Machine-learning estimates, not calculations

| compound | theory | separation work [J m-2] |
|---|---|---|
| cubic NiSi₂ (110) with an orthorhombic V₂B₃ (010) overlayer | surrogate r2SCAN+rVV10 | 3.87 |